Surrogate-model predictions

formula & functional & remark & work per unit area to separate the interface into two free surfaces [J/m²] \\
\hline
Pm-3m HoMg(100) on I4/mmm Rb2HgO2(001) & ML-predicted r2SCAN+rVV10 & this method failed a lab check: work of separation & 0.97 \\